A neutral N vacancy in Sr4ZrTi2N4 [Pmm2] (N-rich) was studied in ML-r2SCAN, where its defect formation energy equals 3.9 eV.
Within ML-r2SCAN, a V_Fe[0] center in YbTiFe4Si6Ni2 [F-43m] (in the iron-rich limit) is found to have a defect formation energy of 0.6 eV.
A V_O[0] center in LiC2O2 [C2/m] (in the oxygen-rich limit) was studied in ML-r2SCAN, where its defect formation energy equals 3.7 eV.
A V_O[0] center in Rh2O3(II)-type Cr2O3 (in the oxygen-rich limit) was studied in ML-r2SCAN, where its defect formation energy equals 5.4 eV.
Within ML-r2SCAN+rVV10, a V_O[0] center in Cs3PO4 [P63] (in the oxygen-rich limit) is found to have a defect formation energy of 5.1 eV.
Within ML-r2SCAN, a V_Al[0] center in ZrAl3 [Cm] (in the aluminum-rich limit) is found to have a defect formation energy of 1.8 eV.
A V_N[0] center in AuZr6N4 [Cmcm] (in the nitrogen-rich limit) was studied in ML-r2SCAN, where its defect formation energy equals 3.6 eV.
Within ML-r2SCAN+rVV10, a V_Ra[0] center in RaHfS3 [P63/mmc] (in the radium-rich limit) is found to have a defect formation energy of 7.0 eV.